# Estimates from a network trained on simulations for materials that may not exist

compound	symmetry	case	method	Δμ_tot [μ_B]
AlSiB4Ru5	R3m	neutral B vacancy, B-rich	ML-r2SCAN	-0.01
cubic ZnCo₃	Pm3̄m	neutral cobalt vacancy (V(Co)), Co-rich regime	ML-r2SCAN	-1.45
trigonal NbGa₃Sr₃Ge₂O₁₄	P321	neutral gallium vacancy (V(Ga)), Ga-rich regime	ML-r2SCAN	0.98
Zr2Cu3	P4/nmm	neutral Zr vacancy, Zr-rich	ML-r2SCAN	0.03
rhombohedral Mg₂SeO	R3̄m	neutral magnesium vacancy (V(Mg)), Mg-rich regime	ML-r2SCAN	-0.02
tetragonal ZrNiN₂	I4₁/amd	neutral zirconium vacancy (V(Zr)), Zr-rich regime	ML-r2SCAN	0.27
tetragonal Fe₅W₂GeB₂	P4/mbm	neutral germanium vacancy (V(Ge)), Ge-rich regime	ML-r2SCAN	0.01
cubic SnPd₂Ti	Fm3̄m	neutral tin vacancy (V(Sn)), Sn-rich regime	ML-r2SCAN	0.01
hexagonal AgLaSi	P6̄2m	neutral lanthanum vacancy (V(La)), La-rich regime	ML-r2SCAN	0.00
cubic ScZrCo₂	Fm3̄m	neutral cobalt vacancy (V(Co)), Co-rich regime	ML-r2SCAN	-0.95
Sc3Ni4O4	Immm	neutral O vacancy, O-rich	ML-r2SCAN	0.02
rhombohedral CuInO₃	R3̄c	neutral indium vacancy (V(In)), In-rich regime	ML-r2SCAN+U	1.05